Q: What does ML-r2SCAN meta-GGA give for Sc$_{3}$O$_{4}$Br (Cmcm, orthorhombic)?
A: The optical dielectric constant is 4.04.

Q: What does ML-r2SCAN meta-GGA give for GeFCl (Pnma, orthorhombic)?
A: The optical dielectric constant is 3.65.

Task: estimate the ML-r²SCAN0 result for Ba$_{3}$Cu$_{9}$As$_{4}$O$_{24}$ (P4$_{1}$22, tetragonal).
Answer: optical dielectric constant 4.58

Task: estimate the ML-r2SCAN meta-GGA result for Hf$_{2}$SnGeO$_{8}$ (P2$_{1}$, monoclinic).
Answer: optical dielectric constant calculated with r2SCAN 4.24

Q: What does ML-HSE06 hybrid DFT give for Zr$_{2}$(CN$_{2}$)$_{3}$ (R$\bar{3}$c, rhombohedral)?
A: The optical dielectric constant is 4.39.

Q: What does ML-r2SCAN meta-GGA give for SrInAlO$_{4}$ (C2, monoclinic)?
A: The optical dielectric constant calculated with r2SCAN is 3.27.

Task: estimate the ML-r²SCAN+U and HSE06 result for Fe$_{2}$Cr$_{2}$O$_{9}$ (P$\bar{1}$, triclinic).
Answer: optical dielectric constant 4.25

Q: What does ML-r2SCAN meta-GGA give for Y$_{6}$UTeO$_{15}$ (P$\bar{1}$, triclinic)?
A: The optical dielectric constant calculated with r2SCAN is 4.17.

Q: What does ML-r²SCAN+U and HSE06 give for MgFe$_{2}$SiAsO$_{8}$ (Cm, monoclinic)?
A: The optical dielectric constant is 3.62.

Q: What does ML-HSE06 hybrid DFT give for Sr7PbSe8O24 (P-1)?
A: The optical dielectric constant is 3.20.

Q: What does ML-HSE06 hybrid DFT give for CsK$_{2}$PdF$_{5}$ (P4/mbm, tetragonal)?
A: The optical dielectric constant is 2.25.

Q: What does ML-HSE06 hybrid DFT give for BaZnMn(VO4)2 (P-1)?
A: The optical dielectric constant is 3.89.

Task: estimate the ML-PBE0 result for ScTi$_{2}$TaO$_{8}$ (Immm, orthorhombic).
Answer: optical dielectric constant 5.25

Task: estimate the ML-HSE06 hybrid DFT result for K$_{9}$Li$_{3}$P$_{4}$O$_{12}$ (Cm, monoclinic).
Answer: optical dielectric constant 2.55

Q: What does ML-r²SCAN and r²SCAN+rVV10 give for Ta2NbBC2O12 (C2/m)?
A: The optical dielectric constant is 4.44.

Task: estimate the ML-HSE06 hybrid DFT result for In$_{6}$As$_{10}$O$_{23}$ (Cm, monoclinic).
Answer: optical dielectric constant 3.92

Q: What does ML-HSE06 hybrid DFT give for H6 Ir1 K2 Rb1 (Fm-3m)?
A: The optical dielectric constant is 2.96.

Task: estimate the ML-r²SCAN and PBEsol+U result for Ca2Cu2CoO2Se2 (I4/mmm).
Answer: optical dielectric constant 8.1

Q: What does ML-r2SCAN meta-GGA give for Cs$_{2}$YReN$_{4}$ (Pmn2$_{1}$, orthorhombic)?
A: The optical dielectric constant calculated with r2SCAN is 4.61.

Task: estimate the ML-r²SCANh result for MgIn$_{2}$O$_{4}$ (P2$_{1}$/c, monoclinic).
Answer: optical dielectric constant 3.90

Task: estimate the ML-HSE06, on the structure from r²SCAN result for C$_{6}$H$_{6}$AsBrO$_{3}$ (P$\bar{1}$, triclinic).
Answer: HSE06 electronic dielectric constant 2.87

Q: What does ML-r2SCAN meta-GGA give for Ga$_{3}$Mo$_{2}$O$_{7}$ (P$\bar{6}$, hexagonal)?
A: The optical dielectric constant calculated with r2SCAN is 5.03.

Task: estimate the ML-HSE06 hybrid DFT result for Cs2Zn2(SeO4)3 (P213).
Answer: optical dielectric constant 2.77

Task: estimate the ML-r2SCAN meta-GGA result for Ca2YAu2O4Cl (P-1).
Answer: optical dielectric constant 4.44